Estimates from a network trained on simulations for materials that may not exist.

AgBiS4Zr (Imma, No. 74), (110) facet, from the bulk band edges by ML-HSE => ionisation energy 5.79 eV
C6K5N6Re (C2/m, No. 12) by ML-r2SCAN+rVV10 => CBM effective mass 3.7 m₀
MgSn (R32, No. 155), (01-12) facet by ML-r²SCAN => specific surface energy 0.50 J/m^2
PtP2(100) deposited on BaSnO3(110) by ML-r2SCAN+rVV10 (remark: this method failed a lab check) => work of interfacial separation 1.91 J/m^2